La2Pd2S (R-3m) by ML-r2SCAN+rVV10 => wavelength (dip in reflectance) 540 nm
LaYCu2Ge2 (P-3m1) by ML-r2SCAN => wavelength (dip in reflectance) 460 nm
Mn2GaCuNiPd6 (Pmma) by ML-r2SCAN => wavelength (dip in reflectance) 563 nm
Zn5Ba4Ag4 (I4/m) by ML-r2SCAN => wavelength (dip in reflectance) 460 nm
MgRh2Ga (P4/mmm) by ML-r2SCAN => wavelength (dip in reflectance) 606 nm
ZnB4Ru2Au (P31m) by ML-r2SCAN => wavelength (dip in reflectance) 544 nm
ZnAu4Al (Cmmm) by ML-r2SCAN => wavelength (dip in reflectance) 456 nm
TiPbPd4 (P4/mmm) by ML-r2SCAN => wavelength (dip in reflectance) 508 nm
Ca4Al3Si (Pmm2) by ML-r2SCAN => wavelength (dip in reflectance) 478 nm
SrRhGa (P2_13) by ML-r2SCAN => wavelength (dip in reflectance) 585 nm
Lu2HfSi2 (Pmma) by ML-r2SCAN => wavelength (dip in reflectance) 561 nm
Ti2GaCuMo2C2 (P4mm) by ML-r2SCAN => wavelength (dip in reflectance) 484 nm
Ca2Pr3Ti5O12 (R3m) by ML-r2SCAN => wavelength (dip in reflectance) 447 nm
La6O2N (C2/m) by ML-r2SCAN => wavelength (dip in reflectance) 440 nm
Eu2ClGe3 (P63/mmc) by ML-r2SCAN => wavelength (dip in reflectance) 602 nm
Sr2Rh4Ge3P (P-4m2) by ML-r2SCAN => wavelength (dip in reflectance) 475 nm